# Output of a DFT surrogate for materials that may not exist

Ni (111)–Ti-terminated Ti2AlN (0001) interface by ML-r²SCAN+rVV10 (remark: this method failed a lab check) → interfacial work of separation 5.62 J m-2
Ta(110) on ZnO(11−20) (wurtzite structure) by ML-r²SCAN+rVV10 (remark: this method failed a lab check) → interfacial work of separation 2.84 J m-2